Machine-learning estimates, not calculations

Q: What does estimated r2SCAN give for Al interstitial with charge +1 in Cu2O (space group Pn-3m) (cuprite)?
A: The rate-limiting migration barrier is 0.82 eV.

Task: estimate the estimated r2SCAN result for As on O moving with a neighbouring V_O in the +1 charge state in α-Al2O3.
Answer: migration energy 2.9 eV